Surrogate-model predictions

At the ML-predicted HSE level, Ga on Si's site next to vanadium (V, which isn't a vacancy) on Si's site in 4H-SiC in P63mc shows a complex binding energy (positive = bound) for Ga<sub>Si</sub>′ + vanadium<sub>Si</sub><sup>×</sup> → (Ga<sub>Si</sub>–vanadium<sub>Si</sub>)′ of 0.13 eV.

According to surrogate HSE06, one C atom in place of a host O atom paired with Te on the O sublattice at nearest-neighbour distance in α-Al2O3 has an energy lowering upon pairing, C_O(-2) + Te_O(0) → C_O–Te_O(-2) of 0.93 eV.

According to ML-HSE06, the Cd_Hf-In_Hf complex in monoclinic HfO2 in P21/c has a charge-neutral pair binding energy of 0.77 eV.

According to ML-HSE06, the nearest-neighbour pair of Be substituting for Si and C at a site normally held by Si in α-quartz SiO2 has a binding energy (positive if they attract) (Be_Si(-2) + C_Si(0) → Be_Si–C_Si(-2)) of 0.34 eV.